Rough figures, taken from calculations and perturbed at random.

Applied to a vacancy of Te next to interstitial H in ZnTe (F-43m) (remark: the host may rearrange around v_Te–H_i(-1); v_Te–H_i can rearrange into a lower defect), approximate DFT-HSE06 gives the metastable (-1/0) acceptor level below the conduction band as about 1.41 eV.
Going by approximate HSE06 + SOC, the CBO (In0.3125Al0.6875As0.125P0.875 relative to GaAs0.9375P0.0625) for the interface of GaAs1−xPx (x = 0.0625) with In0.3125Al0.6875As0.125P0.875, pseudomorphic on GaAs(001) should be 0.25 eV.
The 3D migration energy barrier Em obtained with approximate DFT-HSE06 for interstitial Mo diffusion in anatase titania (I41/amd, net charge +6) is 2.8 eV.
With approximate DFT-r2SCAN, the solute–vacancy pair binding energy (negative = repulsive) for vacancy-assisted diffusion of substitutional Mo on Pt sites in Pt (platinum) is 0.10 eV.
We consider β-Al1.25In0.25Ga0.5O3/β-AlGaO3 on β-Ga2O3(−201), for which the approximate dielectric-dependent hybrid + SOC CBO (β-AlGaO3 relative to β-Al1.25In0.25Ga0.5O3) is -0.03 eV.
We consider cubic BAs(110)/monoclinic As2Se3(010), for which the approximate r2SCAN+rVV10 ideal work of separation (W_sep) is about 0.12 J/m².
Approximate DFT-r2SCAN puts the E(impurity at interface) − E(impurity in bulk Si) for Al incorporated on Ge or Si sites at the boundary between the Si0.75Ge0.25 layer and the underlying Si(001) (1.69×10¹⁴ per cm²) (remark: the alloy is an ordered stand-in) at -0.2 eV.
Within the approximate DFT-r2SCAN approximation, the GB segregation free energy for Re dissolved in Cu at 650 K takes the value -0.27 eV.
With exchange and correlation described by approximate DFT-HSE06, the binding energy of the complex (EF = Ev + Eg/2, isolated defects minus complex) for the Te-Si pair (TeSb–SiSb) in GaSb (gallium antimonide) is 0.00 eV.
The value we adopt for the approximate DFT-HSE06 metastable (+6/+7) transition level above the valence band of the Ta-C pair (TaZr–CO) in monoclinic zirconium dioxide (P21/c) (remark: the host may rearrange around C_O–Ta_Zr(+7); C_O–Ta_Zr(+7) may not be converged) is 2.66 eV.
Here the (-2/-1) double acceptor level below the conduction band for the vacancy-Al pair (VO–AlLa) in A-type lanthana is given by approximate DFT-HSE06 as -0.31 eV.
At the approximate r2SCAN+rVV10 with HSE06 band edges level, the CBO (CaTiO3 relative to BaSiN2) for orthorhombic CaTiO3(001) grown on orthorhombic BaSiN2(010) is -4.1 eV.
Within approximate PBE0, the (-2/-1) double acceptor level above the valence band for the vacancy-O pair (VCa–OF) in alpha-calcium fluoride (remark: the host may rearrange around O_F–v_Ca(-1); O_F–v_Ca can rearrange into a lower defect) comes to about 3.62 eV.
In the approximate DFT-HSE06 description of interstitial H at the Ge/Si(001) interface (1.69×10¹⁴ per cm²), the E(impurity at interface) − E(impurity in bulk Ge) is about -0.24 eV.
Going by approximate PBE0, the (+3/+5) transition level above the valence band for the Mg-C pair (MgAl–CO) in alpha-aluminum oxide (R-3c) (remark: C_O–Mg_Al(+5) may not be converged; the host may rearrange around C_O–Mg_Al(+3)) should be 1.5 eV.
